Values estimated by a neural network (not simulated directly):

We ran ML-r²SCAN on Nb₅P₄ (I4/m) and found that its dip reflectance is 46 %.

We ran ML-r²SCAN on YTh3Se6 (P213) and found that its dip reflectance is 13 %.

When Sc6PtS2 (P-62m) is calculated with ML-r²SCAN, the dip reflectance is 34 %.

When Cr₈Dy₂Se₃O₃ (Cmm2) is calculated with ML-r2SCAN+rVV10, the dip reflectance is 34 %.

When Sc3IrRh2In3 (P-62m) is calculated with ML-r²SCAN, the dip reflectance is 42 %.

We ran ML-r²SCAN on Al₅Ni₄Nb (P4/mmm) and found that its dip reflectance is 42 %.

When Ga₃Cu₇Sc₂ (P2/m) is calculated with ML-r²SCAN, the dip reflectance is 41 %.

We ran ML-r²SCAN on Hf2Cu4Ga3 (C2/m) and found that its dip reflectance is 45 %.

We ran ML-r²SCAN on InCd₇PaPu₇ (Pm-3m) and found that its dip reflectance is 50 %.

We ran ML-r²SCAN on Ni₂RhMg₈ (Immm) and found that its dip reflectance is 56 %.

When Pt₃IrNi₃Fe (Im-3m) is calculated with ML-r²SCAN, the dip reflectance is 65 %.

When La9Sc3Pt2Se13 (Cmm2) is calculated with ML-r2SCAN+rVV10, the dip reflectance is 18 %.